Estimated by a model fitted to DFT

| Compound | Method | Remark | Work of separation W_sep [J/m^2] |
|---|---|---|---|
| V2AlC(0001)/Pd3Sn(110) | estimated r²SCAN+rVV10 | - | 4.1 |
| film of Ni(111) on Li3PO4(110) | estimated r²SCAN+rVV10 | this method failed a lab check: a work of adhesion's change between two substrates | 0.65 |
| NiSb(10-11)/LaGa2(0001) | estimated r²SCAN+rVV10 | - | 2.68 |
| Ru2Si(010)/MoC(10-10) | estimated r²SCAN+rVV10 | - | 4.61 |
| Sn(110)/NaYS2(10-14) | estimated r²SCAN+rVV10 | this method failed a lab check: work of separation | 0.48 |
| BaNb7O9(001)/KYS2(0001) | estimated r²SCAN+rVV10 | this method failed a lab check: work of separation | 0.33 |
| ScSb(100)/Co2AlSi2(01-11) | estimated r²SCAN+rVV10 | - | 1.64 |
| Nb3Pt(110)/Cu(110) | estimated r²SCAN+rVV10 | - | 4.44 |
| MoC(10-11)/TiO2(100) [P42/mnm] | estimated r²SCAN+rVV10 | this method failed a lab check: work of separation | 1.67 |
| film of V(110) on rutile-type GeO2(101) | estimated r²SCAN+rVV10 | this method failed a lab check: a work of adhesion's change between two substrates | 5.23 |
| Mo3Si(111)/Nb(110) | estimated r²SCAN+rVV10 | - | 4.58 |
| trigonal SiO2(10-11)/Cu2ZnSiTe4(110) | estimated r²SCAN+rVV10 | - | 1.66 |
| Zr5Te4(110)/Pd2B(010) | estimated r²SCAN+rVV10 | - | 1.76 |
| BaNb4O6(001)/Rh2P(100) | estimated r²SCAN+rVV10 | - | 2.39 |
| Ag2BaGeS4(100)/CaF2(111) | estimated r²SCAN+rVV10 | - | 0.36 |
| P63/mmc Tb(0001) on P6/mmm LaZn5(0001) | estimated r²SCAN+rVV10 | - | 2.94 |
| Pd(100)/PbS(100) | estimated r²SCAN+rVV10 | this method failed a lab check: work of separation | 2.09 |
| Ge(111)/MgV2O6(10-1) | estimated r²SCAN+rVV10 | - | 0.83 |
| AuSn(10-11)/HfS2(0001) | estimated r²SCAN+rVV10 | this method failed a lab check: work of separation | 0.49 |
| Fd-3m LaPt2(110) on F-43m CuCl(110) | estimated r²SCAN+rVV10 | this method failed a lab check: work of separation | 1.92 |
| Pm-3n W(100) on Fd-3m ZnAl2S4(100) | estimated r²SCAN+rVV10 | this method failed a lab check: work of separation | 3.01 |
| CoSi2(110)/LaPb3(100) | estimated r²SCAN+rVV10 | - | 2.11 |
| YMg(100)/Ir(110) | estimated r²SCAN+rVV10 | - | 5.22 |
| TiRu(100)/AgGaSe2(101) | estimated r²SCAN+rVV10 | this method failed a lab check: work of separation | 2.64 |
| Ti(10-11)/Ti5Si3(10-10) | estimated r²SCAN+rVV10 | - | 4.16 |
| Zr(0001)/Pt2B(0001) | estimated r²SCAN+rVV10 | - | 4.92 |
| Ni2Ge(100)/SrWO4(112) | estimated r²SCAN+rVV10 | this method failed a lab check: work of separation | 0.98 |
| Pd(111) on TiSi(110) (FeB structure) | estimated r²SCAN+rVV10 | this method has passed no lab check, and failed one on pairs that react | 3.94 |
| film of Ru(0001) on Ti-terminated Ti2SnC(0001) | estimated r²SCAN+rVV10 | this method has passed no lab check, and failed one on pairs that react | 5.59 |
| Ni(111) on WB(112) (α-MoB structure) | estimated r²SCAN+rVV10 | this method has passed no lab check, and failed one on pairs that react | 4.49 |
| LaCd(110)/AgLaOS(001) | estimated r²SCAN+rVV10 | this method failed a lab check: work of separation | 2.25 |
| I4/mmm Sr4P2O(110) on C2/c PrNbO4(22-1) | estimated r²SCAN+rVV10 | - | 0.72 |